Rough figures, taken from calculations and perturbed at random.

The approximate HSE06 hybrid DFT energy change on moving the impurity from bulk silicon to the interface for H_i at the GaP/Si(001) heterointerface (1.69·10¹⁴ at./cm²) is about -0.1 eV.
Using approximate r2SCAN+rVV10, we find that the ideal work of separation (W_sep) for C2/c Cu6Sn5(001) on F-43m CdSe(110) (remark: this method failed a lab check: work of separation) is 1.1 J/m².
The predicted E_b for neutral defects (positive = bound) for F on O's site next to Mg on Al's site in α-Al2O3 (R-3c), using approximate HSE06 hybrid DFT, is about 8.61 eV.
For Mg substituting for Ge or Si at the Ge/Si(111) heterointerface (1.95·10¹⁴ at./cm²), the E(Si site, 1st atomic layer of Si) − E(main interface site) expected from approximate r2SCAN meta-GGA is about 0.69 eV.
If you need the E_b for B_Mg^-1 + F_O^+1 ⇌ (B_Mg–F_O)^0 (positive = bound) for the F–B complex (F_O–B_Mg) in MgO (magnesia) (remark: B_Mg–F_O can rearrange into a lower defect), approximate r2SCAN meta-GGA gives about 1.64 eV.
